Estimated by a model fitted to DFT

{"compound": "Ti3AlN(110) (Pm-3m)/Bi2MgO6(110) (P42/mnm)", "method": "surrogate r2SCAN+rVV10", "remark": "this method failed a lab check: work of separation", "work of separation [J/m²]": 9.3}
{"compound": "WSi2(001) (I4/mmm)/ErSb(100) (Fm-3m)", "method": "surrogate r2SCAN+rVV10", "work of separation [J/m²]": 1.68}